# A fitted model's guesses for known or invented materials

Compound, Symmetry, Theory, Interband part of Im ε(ω) at a photon energy of 2 eV
Y4AgTiGe2, R-3m, ML-r2SCAN meta-GGA, 15.6
Pd12Bi3Ag, P4/mmm, ML-r2SCAN meta-GGA, 33.0
YFe2GaAl, P4/nmm, ML-r2SCAN meta-GGA, 16.5
orthorhombic Zn17Cu3Ir6, Pmm2, ML-r2SCAN meta-GGA, 16.5
orthorhombic YSi2Pb4O8, P2221, ML-r2SCAN meta-GGA, 1.51
CuAg3IrPd3, P63/mmc, ML-r2SCAN meta-GGA, 18.3
tetragonal La2Rh4InSn3, P-4m2, ML-r2SCAN meta-GGA, 15.3
Ca3HfRh4, P4/mmm, ML-r2SCAN meta-GGA, 9.5
monoclinic Au3Pt8Ga3, C2/m, ML-r2SCAN meta-GGA, 20.6
monoclinic Ce3Pd2P4, C2/m, ML-r2SCAN meta-GGA, 16.5
hexagonal Nb4PbC2S, P-6m2, ML-r2SCAN meta-GGA, 17.2
tetragonal Hf2TaNb3Al3Mo3, P4mm, ML-r2SCAN meta-GGA, 27.4
cubic VCr22, Fd-3m, ML-r2SCAN meta-GGA, 29.7
cubic AuY2, Pa-3, ML-r2SCAN+rVV10, 18.7
tetragonal SrTi9Al3P2Ru2, I4/mmm, ML-r2SCAN meta-GGA, 21.5
tetragonal SrMn15SiGe2Rh4, I4mm, ML-r2SCAN meta-GGA, 21.6
triclinic Sr6Mg6AlGa7Ir3, P1, ML-r2SCAN meta-GGA, 15.4
tetragonal Ta2AlV8ZnC4, P-421m, ML-r2SCAN meta-GGA, 23.7
monoclinic Y6C2O2N, C2/m, ML-r2SCAN meta-GGA, 6.9
monoclinic Zn2GeIn, P21/m, ML-r2SCAN meta-GGA, 38.3
cubic Zn12P9Rh3Cl4, Pm-3n, ML-r2SCAN meta-GGA, 3.84
Sr2PdAu3Sb4, P-4m2, ML-r2SCAN+rVV10, 12.7
HfSc2C3, P-3m1, ML-r2SCAN meta-GGA, 10.4
monoclinic Ti2Cu2Au3, C2/m, ML-r2SCAN meta-GGA, 20.4
Y2Ti, Pnma, ML-r2SCAN meta-GGA, 20.1
Ti6TaRu7, R-3, ML-r2SCAN meta-GGA, 35.8
orthorhombic Ca3Cu11, Immm, ML-r2SCAN meta-GGA, 9.6
tetragonal In15Si5Sn18B8Au6, P4/mmm, ML-r2SCAN meta-GGA, 25.7
hexagonal SrCaYGe6, P63/mmc, ML-r2SCAN meta-GGA, 20.2
tetragonal PaSbSe, P4/nmm, ML-r2SCAN+rVV10, 10.6
monoclinic Ba3Cu3Ir2Pt11, P2/c, ML-r2SCAN meta-GGA, 23.9
tetragonal La2Mo3Ir3, P4/mmm, ML-r2SCAN meta-GGA, 27.8